Estimates, from a fitted model

For each compound: ML-estimated lattice constant a [Å]; ML-estimated coefficient of thermal expansion [ppm/K]
Tl₂HgCl₄ (thallium mercury chloride) (I-4) = 8.13, 31
Pt₃Ge (platinum germanide) (Pm-3n) = 4.534, 11
La₀.₄₇Sc₀.₀₃Cu₀.₄₇₅Mn₀.₀₂₅FeO₃ (R-3c) = 5.301, 11
Ti₀.₂₆Hf₀.₃₇Zr₀.₃₇NiSn₀.₃Se₀.₇ (F-43m) = 6.81, 11
Er₂CdGe₂ (erbium cadmium germanide) (P4/mbm) = 7.54, 13
Yb₈C₃H₁₅ClO₂₅ (P6₃) = 8.32, 13
MgCo2B (Fm-3m) = 6.91, 11
YNi₄P₁₂ (yttrium nickel phosphide) (Im-3) = 8.36, 9
Fe-Co-Ir-V compound Fe₃Co₃Ir₃V (Fm-3m) = 4.993, 10
Zr₄Zn₂S (zirconium zinc sulfide) (Fd-3m) = 11.10, 11
HgBr₀.₁Cl₀.₉ (I4/mmm) = 5.711, 61
CePt₃B₀.₁Si₀.₉ (P4mm) = 4.382, 10
As₂O₁₄Pb₃Si₄ (P321) = 9.02, 11
Cu₀.₁₅In₀.₈₅Sc₂Se₄ (copper indium scandium selenide) (Fd-3m) = 12.08, 11
Pd-Au compound Pd₀.₀₅Au₀.₉₅ (Fm-3m) = 6.46, 14
Ba₀.₇₁K₀.₂₉O₂ (barium potassium oxide) (I4/mmm) = 4.441, 29
W-Re compound W₀.₉Re₀.₁ (Im-3m) = 5.935, 4.9
Nb₀.₈₅NiSb₀.₃B₀.₇ (F-43m) = 7.52, 9
Cu3Ba2TaO6 (R-3c) = 5.491, 7.8
Li₃H₈ (lithium hydride) (P-31m) = 4.304, 36
NaN (sodium nitride) (I4₁/acd) = 4.575, 35
BaZrSe3 (P63/mmc) = 6.83, 15
Al₁.₉₃CeCu₂Si₀.₀₇ (aluminum cerium copper silicide) (I4/mmm) = 5.093, 14
Na2CdGe (P63/mmc) = 4.812, 31
Ni0.7Cu1.3GeO4 (Fd-3m) = 7.20, 9
I₂Mn₇O₁₅Ru₄ (R-3m) = 7.77, 9
Mn-Nd-Mg compound MnNd₄Mg (F-43m) = 12.87, 15
Tm26Ru8Mg9 (P4/mbm) = 12.07, 13
YZn₃BiS₆ (yttrium zinc bismuth sulfide) (R-3c) = 7.20, 11
H₄K₅Mg₄NO₁₇Sn₅ (I-4m2) = 7.16, 14
Rh0.3Ir0.7Te1.8 (P-3m1) = 4.091, 12
Hf-Co-Cu compound HfCo₂Cu (Fm-3m) = 5.867, 11